1. As2F2FeO8V (space group P-1, no. 2): ML-r²SCAN+U and HSE06 ε_inf 4.1
2. AgAlMg2Te4 (space group I-42m, no. 121), (101)-oriented surface: ML-r²SCAN+rVV10 specific surface energy 0.5 J/m²